Machine-learning estimates for materials that may not exist (not calculations)

At the ML-r²SCANh level, LaAlTeO6 (No. 149) shows an optical dielectric constant of 3.38.
According to ML-HSE06, on the structure from r²SCAN, HfNiO3 (R3c) has an optical dielectric constant of 4.40.
According to ML-r2SCAN, the lanthanum titanium oxide La4Ti3O12 (No. 148) has an optical dielectric constant of 5.44.
According to ML-r2SCAN, BaBe2As4Se3 (No. 14) has a r2SCAN high-frequency relative permittivity of 8.1.
According to ML-r2SCAN, Al2Ge2O7 (No. 14) has a r2SCAN high-frequency relative permittivity of 3.05.
At the ML-HSE06 level, MgAl2S4 (P21) shows an optical dielectric constant of 4.09.
At the ML-r2SCAN level, the strontium yttrium indium nitride Sr3YIn12N15 (No. 9) shows an optical dielectric constant of 7.49.
At the ML-r2SCAN level, the niobium technetium oxide Nb11Tc7O52 (No. 143) shows a r2SCAN high-frequency relative permittivity of 4.84.
At the ML-HSE06 level, Lu2Ge2O7 (C2/m) shows an optical dielectric constant of 3.19.
At the ML-r2SCAN level, Be2Nb2SeO10 (No. 14) shows an optical dielectric constant of 4.60.
At the ML-r²SCAN and r²SCAN+rVV10 level, the barium indium antimonide Ba11InSb9 (No. 45) shows an optical dielectric constant of 10.4.
At the ML-r2SCAN level, Na4In4(WO4)(SeO4)7 (No. 8) shows a r2SCAN high-frequency relative permittivity of 2.88.
According to ML-HSE06, sodium azide (No. 148) has an optical dielectric constant of 2.32.
At the ML-r²SCAN and r²SCAN+rVV10 level, PF3 (Pnma) shows an optical dielectric constant of 2.10.
At the ML-HSE06 level, KSnCaO6 (C2/c) shows an optical dielectric constant of 2.73.
According to ML-r²SCAN and r²SCAN+rVV10, ordered MgSe0.5S0.5 (No. 122) has an optical dielectric constant of 4.02.